According to ML-r2SCAN+rVV10, rhombohedral MgTiO₃ (011̄2) on A15 Nb₃Te (110) (remark: this method failed a lab check) has a work of separation of 2.62 J/m².
At the ML-r2SCAN and r2SCAN+rVV10 level, Ba₆ScBi₇ (space group P1̄, No. 2) shows an electronic permittivity of 13.4.